# Predictions of a model fitted to DFT for real and hypothetical materials (not calculations)

[ML-r²SCAN] Mn2Ni2SbAs (space group F-43m): Fermi velocity vF (rms) = 7.34 ×10⁵ m/s
[ML-r²SCAN+rVV10] K₃NaH₄ (space group I4/mmm): effective hole mass parallel to the ab plane = 2.20 m0